# Properties predicted by machine learning for possibly hypothetical materials (not simulated directly)

With ML-r2SCAN, we obtain for Cu4GeP10 (R3m, rhombohedral) an ω_max of 498 cm⁻¹.

Calculations on CdGa4As4Se (R3m, rhombohedral) with ML-r²SCAN+rVV10 yield an ω_max of 288 cm⁻¹.

Calculations on GaCrMo2O8 (Cmm2, orthorhombic) with ML-r²SCAN+U yield an ω_max of 824 cm⁻¹.

With ML-r2SCAN, we obtain for Sc4MgOSe6 (P6_3mc, hexagonal) an ω_max of 500 cm⁻¹.

With ML-r2SCAN, we obtain for HfGe4O8 (P63/mmc) an ω_max of 875 cm⁻¹.

Calculations on Ac2CdO4 (C2/m, monoclinic) with ML-r2SCAN yield an ω_max of 613 cm⁻¹.

Calculations on Mn3V3CrGa32O (I-42m, tetragonal) with ML-r2SCAN yield an ω_max of 389 cm⁻¹.

Calculations on rubidium sulfide (Fm-3m, cubic) with ML-r²SCAN+rVV10 yield an ω_max of 205 cm⁻¹.

Calculations on ZrCo2Ge2 (I4/mmm, tetragonal) with ML-r2SCAN yield an ω_max of 332 cm⁻¹.

With ML-r2SCAN, we obtain for C17H16O4 (P6_3/mcm, hexagonal) an ω_max of 3339 cm⁻¹.

With ML-r2SCAN, we obtain for MgH2P2O7 (C2/c, monoclinic) an ω_max of 3132 cm⁻¹.

With ML-r²SCAN+rVV10, we obtain for zinc hexafluoroantimonate (P-1, triclinic) an ω_max of 718 cm⁻¹.